(SiO₂)₀.₆₅₈(Ta₂O₅)₀.₁₉₅(Al₂O₃)₀.₁₄₈ glass
functional: an ML model of a learned potential
density: 3.71 g/cm³

amorphous Ta40Mg39Si21 oxide
functional: an ML model of a learned potential
density: 5.15 g/cm³

Ga₅Ge₁₂Te₆₃S₂₀ glass (at.%)
functional: an ML model of a learned potential
density: 4.93 g/cm³

amorphous Si77Sr23 oxynitride with 35% N
functional: an ML model of a learned potential
density: 3.11 g/cm³

(SiO₂)₀.₄₇₁(MgO)₀.₃₇₉(Sc₂O₃)₀.₁₄₉ glass
functional: an ML model of a learned potential
density: 2.93 g/cm³

amorphous Si96Mg4 oxynitride with 6% N
functional: an ML model of a learned potential
density: 2.28 g/cm³

As₅₆Se₄₄ glass (at.%)
functional: an ML model of a learned potential
density: 4.30 g/cm³

(SiO₂)₀.₇₅₅(SrO)₀.₂₂₄(La₂O₃)₀.₀₂ glass
functional: an ML model of a learned potential
density: 2.94 g/cm³

amorphous Si54Sr43La3 oxide
functional: an ML model of a learned potential
density: 3.51 g/cm³

Ge₁₃As₃₁Se₅₆ glass (at.%)
functional: an ML model of a learned potential
density: 4.15 g/cm³

(SiO₂)₀.₈₃₇(La₂O₃)₀.₁₂₂(Y₂O₃)₀.₀₄₁ glass
functional: an ML model of a learned potential
density: 3.32 g/cm³

Si₀.₉₄Al₀.₀₆O₁.₅₅₈N₀.₂₇₅ glass
functional: an ML model of a learned potential
density: 2.38 g/cm³

amorphous Ge22Sb15Te50As13
functional: an ML model of a learned potential
density: 5.49 g/cm³

(Ta₂O₅)₀.₃₇(GeO₂)₀.₆₃ glass
functional: an ML model of a learned potential
density: 5.14 g/cm³

amorphous Al52Ga48 oxide
functional: an ML model of a learned potential
density: 3.63 g/cm³

Si₀.₈₃La₀.₁₇O₀.₉₅₈N₀.₆₃₈ glass
functional: an ML model of a learned potential
density: 3.43 g/cm³

amorphous As4Ga4Al9S83
functional: an ML model of a learned potential
density: 2.20 g/cm³

La₀.₆₉Ga₀.₃₁O₀.₈₆₃N₀.₄₂₅ glass
functional: an ML model of a learned potential
density: 5.61 g/cm³

Si₀.₆₅Ti₀.₃₅ON₀.₆₆₇ glass
functional: an ML model of a learned potential
density: 3.14 g/cm³

Si₀.₇₇Sc₀.₂₃O₁.₁₄₇N₀.₄₉₂ glass
functional: an ML model of a learned potential
density: 2.80 g/cm³

Ga₇Si₃₄Te₄₃Se₁₆ glass (at.%)
functional: an ML model of a learned potential
density: 4.01 g/cm³

amorphous Mg59Ta36Ti5 oxide
functional: an ML model of a learned potential
density: 5.39 g/cm³

amorphous Si57Ti43 oxynitride with 9% N
functional: an ML model of a learned potential
density: 2.93 g/cm³

(SiO₂)₀.₈₀₅(Ta₂O₅)₀.₁₄₉(TiO₂)₀.₀₄₆ glass
functional: an ML model of a learned potential
density: 3.47 g/cm³

Si₀.₄₂Ta₀.₃₆Al₀.₂₂O₁.₀₇₈N₀.₆₆₁ glass
functional: an ML model of a learned potential
density: 4.92 g/cm³

(Al₂O₃)₀.₄₄₃(La₂O₃)₀.₁₉₇(SiO₂)₀.₃₆₁ glass
functional: an ML model of a learned potential
density: 3.75 g/cm³

amorphous Si23S77
functional: an ML model of a learned potential
density: 1.79 g/cm³

amorphous As79Al21 oxynitride with 35% N
functional: an ML model of a learned potential
density: 3.91 g/cm³

Si₀.₅₆Y₀.₂₅Al₀.₁₉O₁.₂₉₅N₀.₃₂₄ glass
functional: an ML model of a learned potential
density: 3.34 g/cm³

amorphous Si70Ta30 oxynitride with 36% N
functional: an ML model of a learned potential
density: 4.30 g/cm³

Ga₁₀Ge₃₃As₃S₅₄ glass (at.%)
functional: an ML model of a learned potential
density: 3.44 g/cm³

Ge₂₈As₁₃Sb₉Te₂₇S₂₃ glass (at.%)
functional: an ML model of a learned potential
density: 4.64 g/cm³